{"compound": "NiMnF8", "space_group": "Imm2, no. 44", "method": "ML-r2SCAN+rVV10 and HSE06", "static k value": 5.3}
{"compound": "monoclinic ScTaO4 (110)/cubic PbS (110) junction", "method": "ML-r2SCAN+rVV10 with HSE06 band edges", "band offset VBM(film) − VBM(substrate) [eV]": -3.4}
{"compound": "In0.75Ga0.25As0.75Sb0.25/In0.4375Al0.5625As0.1875Sb0.8125 heterojunction, strained to InP (110)", "method": "ML-HSE06 with spin–orbit coupling", "remark": "this method failed a lab check", "band offset CBM(second layer) − CBM(first layer) [eV]": 0.7}
{"compound": "Si2SnMoRh3W", "space_group": "P4mm, no. 99", "method": "ML-DFT-r2SCAN", "predicted energy band gap [eV]": 0.0}
{"compound": "Ti10Zn7GaRu2", "space_group": "Aem2, no. 39", "method": "ML-r2SCAN, quasi-harmonic to first order", "direction-averaged linear expansion coefficient α_L(300 K) computed with the r2SCAN functional [×10⁻⁶ K⁻¹]": 10}
{"compound": "a-SiO2/a-HfO2 heterostructure with a ternary oxide interlayer of 75 cation% Pa and 25 cation% Y", "method": "ML-DFT-r2SCAN", "remark": "a learned potential made the glass; this method failed a lab check; the HfO2 is largely crystalline", "shift in threshold voltage [V]": -0.18}
{"compound": "Te0.89Si0.06Se0.05 glass", "method": "ML-r2SCAN+D3", "remark": "a learned potential made the glass", "ΔE_f [eV per atom]": 0.1}
{"compound": "amorphous Hf67Ge17La16 oxide", "method": "ML-r2SCAN+rVV10", "remark": "a learned potential made the glass", "Young's modulus E [GPa]": 120}
{"compound": "glassy Zr0.6Ni0.37W0.03", "method": "ML-DFT-r2SCAN", "remark": "a learned potential made the glass", "energy of formation [eV per atom]": -0.2}
{"compound": "Zr3HfMn5(110) slab", "space_group": "Cmcm, no. 63", "method": "ML-DFT-r2SCAN", "surface energy σ [J m⁻²]": 1.9}
{"compound": "Ga(OH)3", "space_group": "P212121, no. 19", "method": "ML-DFT-r2SCAN", "remark": "without LO-TO splitting", "ω_max(Γ) [cm-1]": 3490}
{"compound": "CsRb2Ca2Cl7", "space_group": "I4/mmm, no. 139", "method": "ML-r2SCAN+rVV10", "predicted energy band gap [eV]": 5.7}